Cs2MgAs2O7 (Pnma) / ML-r²SCAN / estimated least direct gap slope with log volume -2.28 eV